## UCaBa2S6 (No. 14), (1 0 0) surface plane
ML-r²SCAN+rVV10 results
specific surface energy: 0.66 J/m^2

## Cu2HgSnS4 (I-42m), (001) surface
ML-r²SCAN+rVV10 results
specific surface energy: 0.46 J/m^2

## SnAl2O (No. 152), (01-12) surface plane
ML-r2SCAN results
specific surface energy: 0.55 J/m^2

## NiTmSb (No. 216), (1 1 0) surface plane
ML-r²SCAN+D4 results
specific surface energy: 1.53 J/m^2